Machine-learning estimates, not calculations

When Hf-site In with an adjacent Hf vacancy, q = -5 in HfO2 (P21/c) (monoclinic) is calculated with ML-HSE06, the migration barrier is 2.49 eV. We ran estimated r2SCAN on Ge(Rh) diffusing via V(Rh) in fcc Rh and found that its migration enthalpy is 1.54 eV. When Hf on interstitial sites carrying total charge +2 in rutile TiO2 is calculated with surrogate r2SCAN, the rate-limiting migration barrier is 1.83 eV. We ran ML-estimated HSE06 on F_Te–V_Te pair carrying total charge +3 in CdTe (zinc-blende) and found that its hopping barrier for long-range diffusion is 1.15 eV. When Br(i) carrying total charge +1 in garnet Y3Al5O12 is calculated with estimated r2SCAN, the migration barrier is 1.13 eV. We ran ML-estimated r2SCAN on Br in interstitial configuration in the +3 charge state in BeO (P63mc) (wurtzite) and found that its long-range migration barrier is 2.65 eV. We ran ML-r2SCAN on Br_int in charge state +3 in germanium and found that its migration energy is 1.73 eV. When Sc_Si–V_Si pair, q = +3 in 4H-SiC is calculated with estimated r2SCAN, the long-range migration barrier is 4.37 eV. When Si_O + V_O complex [-2] in α-Al2O3 is calculated with estimated r2SCAN, the migration enthalpy is 5.04 eV. We ran ML-predicted r2SCAN on interstitial Ga atoms [+1] in rutile SnO2 and found that its long-range migration barrier is 0.79 eV. We ran ML-predicted HSE06 on the Nb_Zn–V_Zn complex carrying total charge -1 in ZnS (F-43m) (zinc-blende) and found that its diffusion barrier is 1.75 eV. When Zr_Ga with a neighbouring V_Ga in charge state -2 in GaSb (F-43m) (zinc-blende) is calculated with estimated r2SCAN, the rate-limiting migration barrier is 1.96 eV. When the Sn_C–V_C complex in rock-salt TaC is calculated with estimated r2SCAN, the migration barrier is 5.11 eV. When Se_i^0 in zinc-blende InP is calculated with ML-predicted HSE06, the rate-limiting migration barrier is 0.96 eV. When Br_As–V_As pair with charge +1 in AlAs (F-43m) (zinc-blende) is calculated with estimated HSE06, the diffusion barrier is 2.7 eV. We ran ML-estimated r2SCAN on the Co interstitial in the +2 charge state in tetragonal ZrO2 and found that its hopping barrier for long-range diffusion is 2.27 eV. When interstitially diffusing H in charge state -1 in GaN (P63mc) (wurtzite) is calculated with surrogate HSE06, the hopping barrier for long-range diffusion is 1.71 eV. We ran estimated r2SCAN on interstitial Mo diffusion in HfSiO4 (I41/amd) (zircon-type, charge +3) and found that its migration barrier is 1.17 eV. We ran ML-predicted r2SCAN on C-site Nb with an adjacent C vacancy with charge 0 in C (Fd-3m) (diamond-cubic) and found that its migration barrier is 8.89 eV. When the 0 state of Pd in interstitial configuration in GeO2 (P42/mnm) (rutile) is calculated with ML-estimated HSE06, the activation energy for migration is 0.37 eV. We ran surrogate HSE06 on the +2 state of vacancy-mediated Se_N (V_N partner) in wurtzite AlN and found that its kinetic barrier to long-range diffusion is 4.89 eV. We ran surrogate r2SCAN on S(i)^-2 in orthorhombic YF3 and found that its kinetic barrier to long-range diffusion is 1.05 eV. When S interstitial with charge +1 in ZnSe (F-43m) (zinc-blende) is calculated with ML-predicted r2SCAN, the energy barrier for diffusion (excluding formation) is 0.82 eV. We ran ML-predicted HSE06 hybrid DFT on vanadium migration by the interstitial mechanism in YOF (R-3m) (rhombohedral, charge +2) and found that its migration barrier is 1.56 eV. When Ge_Zr–V_Zr pair in rock-salt ZrN is calculated with ML-estimated r2SCAN, the migration barrier is 2.93 eV. We ran estimated HSE06 on vacancy-mediated P diffusion in In2O3 (Ia-3) (bixbyite, on In's site, paired with a vacancy of In, charge -1) and found that its long-range migration barrier is 2.85 eV. When vanadium migration by the interstitial mechanism in LiTaO3 (R3c) (rhombohedral, charge +3) is calculated with surrogate r2SCAN, the migration barrier is 1.95 eV. When diffusing Cu interstitials in charge state -1 in Si (diamond-cubic) is calculated with ML-estimated r2SCAN, the kinetic barrier to long-range diffusion is 0.51 eV. We ran ML-r2SCAN on Ti atom at an interstitial site, q = +3 in Si3N4 (β-phase) and found that its long-range migration barrier is 0.74 eV. We ran ML-r2SCAN on S_O + V_O complex carrying total charge 0 in Y2O3 (bixbyite) and found that its long-range migration barrier is 2.4 eV. When diffusing Al interstitials with charge -1 in SiGe (ordered zinc-blende) is calculated with ML-r2SCAN, the rate-limiting migration barrier is 1.08 eV. When migration of interstitial tin in LaAlO3 (R-3c) (rhombohedral, charge 0) is calculated with ML-r2SCAN, the migration barrier is 1.02 eV.